Machine-learning estimates, not calculations

compound, symmetry, system, functional, remark, result
rutile SnO2, P42/mnm, 1NN complex of a single C atom replacing O with a single P atom replacing Sn, surrogate HSE06, -, energy released by the reaction C_O(-1) + P_Sn(+1) → C_O–P_Sn(0) 1.29 eV
bixbyite Sc2O3, -, Nb on Sc's site next to interstitial Fe, ML-predicted HSE06, -, "energy lowering upon pairing, Nb_Sc(0) + Fe_i(0) → Nb_Sc–Fe_i(0) 0.64 eV"
wurtzite BeO, -, La at a Be site paired with substitutional Nb on the Be sublattice, estimated HSE06, -, binding energy (positive if they attract) (Fermi level at the conduction band's bottom) 0.96 eV
quartz-type GeO2, -, nearest-neighbor pair of a boron atom occupying a germanium site and aluminum substituting for germanium, ML-estimated HSE06, shallow levels aren't counted, position of the 0/-1 level above the VBM 1.91 eV
SiC, P63mc, "La(Si) diffusing via V(Si) [+3], 4H", ML-predicted HSE06, -, diffusion barrier 5.43 eV
rock-salt TiN, -, Te substituting N and migrating via a N vacancy, ML-r2SCAN, -, migration barrier 4.08 eV
α-quartz SiO2, -, first-neighbour pair formed by the F interstitial and a single Li interstitial, ML-predicted HSE06, -, "complex binding energy, F_i(-1) + Li_i(+1) → F_i–Li_i(0) 1.49 eV"
hexagonal La2O3, -, complex of a Li interstitial and an O atom at an interstitial site, ML-estimated HSE06, -, pair binding energy at total charge -3 0.26 eV
diamond-cubic Ge, Fd-3m, nearest-neighbour pair of Bi occupying one Ge site and an empty Ge lattice site, surrogate HSE06, -, energy gain upon Bi_Ge(+1) + v_Ge(-2) → Bi_Ge–v_Ge(-1) 1.48 eV
wurtzite ZnO, -, Nb substituting for Zn paired with C at a site normally held by O at nearest-neighbour distance, estimated HSE06, -, binding energy with pair and constituents neutral 2.11 eV
rutile (TiO2), -, substitutional hafnium on the titanium sublattice next to substitutional tellurium on the oxygen sublattice, ML-predicted HSE06, shallow levels aren't counted, location of ε(+2/0) above the valence band edge 1.43 eV
"Hf0.5Zr0.5O2 in hafnia's polar orthorhombic form, with Hf and Zr in alternate (001) planes", -, substitutional Mg on the Zr site adjacent to a single Cr interstitial, ML-predicted HSE06, -, binding energy (positive if they attract) (Fermi level at mid-gap) 1.48 eV
bixbyite In2O3, -, complex of titanium on the indium site and titanium at an indium site, surrogate HSE06, -, binding energy (positive if they attract) (between neutral defects) -0.25 eV
HfO2, -, "Ru interstitial in charge state +2, polar orthorhombic", ML-predicted HSE06, -, activation energy for migration 3.33 eV
InGaZnO4, P2/m, "substitutional Be on the Ga site directly beside Ge occupying one In site, an ordered alloy", estimated HSE06, -, binding energy of the neutral pair 2.52 eV
"hafnon, HfSiO4", -, substitutional Si on the Hf sublattice beside Be substituting for Si, ML-estimated HSE06, shallow levels aren't counted, -2/-3 level relative to the VBM 5.97 eV
diamond cubic Si, Fd-3m, Pd on Si's site next to Te on Si's site, estimated HSE06, -, binding energy for Pd_Si(0) + Te_Si(+2) → Pd_Si–Te_Si(+2) 0.85 eV
α-GaN, -, complex of Al replacing a Ga atom and interstitial Fe, estimated HSE06, -, binding energy of the complex formed via Al_Ga(0) + Fe_i(+2) → Al_Ga–Fe_i(+2) 0.04 eV
β-Ga2O3, -, nearest-neighbour configuration of a single Be atom replacing Ga and the As-on-Ga substitution, ML-estimated HSE06, -, binding energy associated with As_Ga(0) + Be_Ga(-1) → As_Ga–Be_Ga(-1) 0.14 eV
wurtzite AlN, P63mc, complex of Mg on the Al site and a N interstitial, surrogate HSE06, -, binding energy of the -2 complex -0.37 eV
MgO, Fm-3m, "interstitial Na diffusion, rock-salt, charge +1", ML-predicted HSE06, -, migration energy 0.99 eV
zinc-blende ZnTe, -, Cd_Zn-Si_Zn complex, ML-estimated HSE06, shallow levels aren't counted, ε(0/-2) − E_V 2.2 eV
BN, F-43m, C on N's site next to Cu on B's site, ML-HSE06, shallow levels aren't counted, E(+1/0) − E_VBM 0.7 eV
CaF2, Fm-3m, "Be_Ca–V_Ca complex carrying total charge -2, fluorite-type", ML-estimated r2SCAN, -, energy barrier for diffusion (excluding formation) 1.25 eV
Au, Fm-3m, "vacancy-mediated In diffusion, fcc, on Au's site, paired with a vacancy of Au", ML-r2SCAN, -, energy barrier for diffusion (excluding formation) 0.72 eV
Al, Fm-3m, "vacancy-assisted As on Al sites (with V_Al), fcc", ML-estimated r2SCAN, -, migration barrier 0.81 eV
tetragonal SrTiO3, -, C occupying one O site in the first coordination shell of the Al-on-Ti substitution, surrogate HSE06, -, complex binding energy with E_F at the host's own trapped hole's level 0.97 eV
monoclinic ZrO2, -, H_i interstitial beside zirconium at an oxygen site, ML-estimated HSE06, shallow levels aren't counted, thermodynamic 0/-1 level above the valence band 4.21 eV
diamond (C), -, Si_C substitutional defect in the first coordination shell of one N atom in an interstitial position, ML-HSE06, -, binding energy associated with Si_C(0) + N_i(0) → Si_C–N_i(0) 0.29 eV
zinc-blende BAs, -, interstitial Cl next to interstitial Cu, estimated HSE06, shallow levels aren't counted, transition level for +1/0 relative to the VBM 0.61 eV
ZrN, -, "Pt on the Zr site paired with a Zr vacancy, rock-salt", estimated r2SCAN, -, migration energy 3.65 eV
zinc-blende InP, -, "interstitial Ge, q = +1", ML-predicted r2SCAN, -, migration enthalpy 0.93 eV